Machine-learning estimates for possibly hypothetical materials:

an ML model of the study of a defect (r2SCAN, against HSE06's band edges) run on GeSe (Fddd, No. 70), interstitial H atom (Hᵢ) (remark: further charges may be stable) finished: defect's formation energy in mid-gap, under the growth that favours it = 1.58 eV
ML-r2SCAN+rVV10 with HSE06 band edges run on ZnSnSb2 (I-42d), Te on Sb's site, in the growth that favours it most (remark: further charges may be stable) finished: formation energy with Fermi level in mid gap = 0.81 eV
ML-r2SCAN+rVV10 with HSE06 band edges run on InGa₂Te₃ (C2/m, No. 12), N substituting for Te (N_Te), at the chemical potential limit most favorable to the defect (remark: further charges may be stable) finished: formation energy with Fermi level in mid gap = 2.05 eV
ML-r2SCAN with HSE06 band edges run on HfO2 (P42/nmc), Si on Hf's site, in the growth that favours it most (remark: further charges may be stable) finished: formation energy with Fermi level in mid gap = 1.95 eV
ML-r2SCAN with HSE06 band edges run on Ba2SrO3 (Immm), Sb on Sr's site, in the growth that favours it most (remark: further charges may be stable) finished: formation energy with Fermi level in mid gap = 0.22 eV
ML-r2SCAN+rVV10 with HSE06 band edges run on Rb₂Pd₃Se₄ (Fddd, No. 70), interstitial Na atom (Naᵢ), at the chemical potential limit most favorable to the defect (remark: further charges may be stable) finished: formation energy with Fermi level in mid gap = 1.18 eV
an ML model of the study of a defect (r2SCAN+rVV10, against HSE06's band edges) run on Na₈P₂S (C2/m, No. 12), Ru substituting for Na (Ru_Na) (remark: further charges may be stable) finished: defect's formation energy in mid-gap, under the growth that favours it = 2.11 eV
ML-r2SCAN with HSE06 band edges run on Ca₂InRh₃O₈ (R3m, No. 160), Rh-on-In antisite defect (Rh_In), at the chemical potential limit most favorable to the defect (remark: further charges may be stable) finished: formation energy with Fermi level in mid gap = 0.06 eV
ML-r2SCAN+rVV10 with HSE06 band edges run on CsOH·3H₂O (P2₁/c, No. 14), F substituting for O (F_O), at the chemical potential limit most favorable to the defect (remark: further charges may be stable) finished: formation energy with Fermi level in mid gap = 0.44 eV
an ML model of the study of a defect (r2SCAN, against HSE06's band edges) run on Ca₄Sn₄O₁₁ (P1, No. 1), interstitial H atom (Hᵢ) (remark: further charges may be stable) finished: defect's formation energy in mid-gap, under the growth that favours it = 0.93 eV
ML-r2SCAN with HSE06 band edges run on zincblende MgS, vacancy on the Mg sublattice (V_Mg), at the chemical potential limit most favorable to the defect (remark: further charges may be stable) finished: formation energy with Fermi level in mid gap = 2.12 eV
an ML model of the study of a defect (r2SCAN, against HSE06's band edges, with one trapped carrier's self-interaction removed) run on In₃AlP₄ (I4̄2m, No. 121), Si substituting for Al (Si_Al) (remark: further charges may be stable) finished: defect's formation energy in mid-gap, under the growth that favours it = 0.05 eV